formula & method & segregation free energy at grain boundaries (ΔF_seg) [eV] \\
\hline
rhodium containing dissolved arsenic at 650 kelvin & ML-r²SCAN & -0.86 \\
H in Cu at 500 K & ML-r²SCAN & -0.22 \\
molybdenum containing dissolved vanadium at 850 kelvin & ML-r²SCAN & -0.02 \\
copper containing dissolved nitrogen at 400 kelvin & ML-r²SCAN & -0.68 \\
iridium containing dissolved manganese at 550 kelvin & ML-r²SCAN & -0.16 \\
S in Al at 500 K & ML-r²SCAN & -1.07 \\
platinum containing dissolved fluorine at 400 kelvin & ML-r²SCAN & -0.70 \\
Ru in hcp Co at 800 K & ML-r²SCAN & -0.20 \\
platinum containing dissolved tungsten at 550 kelvin & ML-r²SCAN & -0.04 \\
Be in Ir at 400 K & ML-r²SCAN & -0.69 \\
molybdenum containing dissolved boron at 700 kelvin & ML-r²SCAN & -2.93 \\
V in Al at 450 K & ML-r²SCAN & -0.23 \\
copper containing dissolved iron at 700 kelvin & ML-r²SCAN & -0.14 \\
molybdenum containing dissolved hydrogen at 900 kelvin & ML-r²SCAN & -0.79 \\
nickel containing dissolved germanium at 850 kelvin & ML-r²SCAN & -0.36 \\
niobium in hexagonal close-packed cobalt at 600 K & ML-r²SCAN & -0.49 \\
nickel containing dissolved hafnium at 500 kelvin & ML-r²SCAN & -0.90 \\
platinum containing dissolved rhodium at 850 kelvin & ML-r²SCAN & 0.06 \\
platinum containing dissolved oxygen at 550 kelvin & ML-r²SCAN & -0.53 \\
Mo in Ni at 600 K & ML-r²SCAN & -0.28 \\
S in Au at 700 K & ML-r²SCAN & -0.66 \\
Cl in Al at 850 K & ML-r²SCAN & -1.39 \\
copper containing dissolved gold at 650 kelvin & ML-r²SCAN & -0.33 \\
aluminum containing dissolved phosphorus at 650 kelvin & ML-r²SCAN & -0.58 \\
F in Cu at 400 K & ML-r²SCAN & -1.01 \\
copper containing dissolved sulfur at 650 kelvin & ML-r²SCAN & -0.97 \\
palladium containing dissolved bismuth at 800 kelvin & ML-r²SCAN & -0.38 \\
Ir in Au at 650 K & ML-r²SCAN & -0.06 \\
gold containing dissolved hydrogen at 600 kelvin & ML-r²SCAN & -0.13 \\
H in hcp Co at 400 K & ML-r²SCAN & -0.20 \\
tungsten containing dissolved vanadium at 500 kelvin & ML-r²SCAN & -0.19 \\
gold containing dissolved thallium at 900 kelvin & ML-r²SCAN & -0.36 \\